ML-r2SCAN predicts that Pb3BiSe4 (space group Pm-3m) has a heat of formation of -0.49 eV atom⁻¹. ML-r2SCAN gives La2Ni5Fe5 (space group No. 47) a heat of formation of -0.08 eV atom⁻¹. ML-HSE06 gives BaCa2O3 (space group No. 11) a heat of formation of -2.79 eV atom⁻¹. ML-r2SCAN predicts that RbAmS2 (space group No. 166) has a heat of formation of -1.86 eV atom⁻¹. ML-r²SCAN+U+rVV10 predicts that Cs3MnCl6 (space group No. 15) has a heat of formation of -1.94 eV atom⁻¹. ML-r²SCAN+rVV10 predicts that La11H13BrO (space group No. 4) has a heat of formation of -0.88 eV atom⁻¹. ML-r2SCAN gives NaCu2Ta4O12 (space group No. 115) a heat of formation of -2.57 eV atom⁻¹. ML-HSE06 predicts that K2CuBi (space group No. 63) has a heat of formation of -0.28 eV atom⁻¹. ML-r2SCAN predicts that PoPbSe2O8 (space group Amm2) has a heat of formation of -0.94 eV atom⁻¹. ML-r2SCAN predicts that Nb6Cr9Fe2Ge14 (space group No. 14) has a heat of formation of -0.21 eV atom⁻¹. ML-r2SCAN predicts that Sc3HfH8 (space group No. 139) has a heat of formation of -0.70 eV atom⁻¹. ML-r2SCAN predicts that Ru34AlO2 (space group No. 164) has a heat of formation of -0.11 eV atom⁻¹. ML-r2SCAN gives Ba3AgAl4 (space group No. 59) a heat of formation of -0.27 eV atom⁻¹. ML-r²SCAN+U predicts that MgAl9Fe5Ni5O8 (space group No. 2) has a heat of formation of -1.55 eV atom⁻¹. ML-r²SCAN+rVV10 predicts that FrAuNpTe3 (space group Ibam) has a heat of formation of -0.98 eV atom⁻¹. ML-r2SCAN gives YCoSi4Ir8 (space group Pmmm) a heat of formation of -0.66 eV atom⁻¹.